{"formula": "amorphous Co58Fe18P15Zr9", "xc": "ML-r²SCAN", "remark": "a learned potential made the glass; the modulus is about 15% above a fully relaxed glass's", "Young's modulus [GPa]": 153}
{"formula": "P0.57Hf0.43O1.417N0.579 glass", "xc": "ML-r2SCAN+rVV10", "remark": "a learned potential made the glass", "Young's modulus [GPa]": 106}